Estimates from a network trained on simulations for known or invented materials (not first-principles results).

With ML-r2SCAN+rVV10 with HSE06 band edges, we obtain for an interstitial H atom (H<sub>i</sub>) in Pt<sub>2</sub>SnS<sub>6</sub> in C2/m (remark: further charges may be stable) a trap level E<sub>t</sub> − E<sub>v</sub> (0/-) of 1.7 eV.
With ML-HSE06, we obtain for a missing H atom (VH) in Ba<sub>2</sub>In<sub>2</sub>HCl<sub>3</sub>O<sub>13</sub> in P2<sub>1</sub>/c (remark: further charges may be stable) a trap level E<sub>t</sub> − E<sub>v</sub> (+/0) of 0.9 eV.
Calculations on the Tl/ZnO(0001) metal-semiconductor junction with ML-r2SCAN with HSE06 band edges (remark: this method failed a lab check) yield a φ<sub>Bn</sub> of -0.5 eV.
Calculations on Hf5Ga3 on ZnO(10-10) with ML-r2SCAN with HSE06 band edges (remark: this method failed a lab check) yield a φ<sub>Bn</sub> of -0.3 eV.